| Crystal | Symmetry | System | Theory | Remark | Result |
|---|---|---|---|---|---|
| amorphous In0.2Te0.26Se0.07S0.47 | - | - | ML-r²SCAN | a learned potential made the glass | static dielectric constant 21 |
| 4H-SiC/amorphous Al0.5P0.5O1.45N0.36 interface | - | - | ML-r2SCAN with hybrid band edges | a learned potential made the glass; this method failed a lab check | conduction band offset Ec(Al0.5P0.5O1.45N0.36) − Ec(4H-SiC) 2.5 eV |
| trigonal magnesium fluorosulfate | P-3 | - | ML-r2SCAN+rVV10 | without LO-TO splitting | highest Γ-point phonon frequency 1264 cm-1 |
| monoclinic bismuth tantalate | Cm | - | ML-r²SCAN | - | effective hole mass 1.9 mₑ |
| hexagonal lanthanum | P6_3/mmc | Rh in dilute solid solution | ML-r²SCAN | - | enthalpy of solution from the pure element -0.7 eV |
| monoclinic LiBiTiO4 (lithium bismuth titanium oxide) | P2_1/c | - | ML-HSE | - | electronic part of the relative permittivity (εel) 4.8 |
| KNbO3/LaAlO3 heterojunction, (001) orientation, at the in-plane lattice constant of BaTiO3 | - | - | an ML model of a dielectric-dependent hybrid + spin-orbit coupling | this method failed a lab check | valence band offset Ev(KNbO3) − Ev(LaAlO3) 0.0 eV |
| SrHfO3/KTaO3 on PrScO3(001) | - | - | an ML model of a dielectric-dependent hybrid + spin-orbit coupling | this method failed a lab check | conduction band offset Ec(KTaO3) − Ec(SrHfO3) -2.4 eV |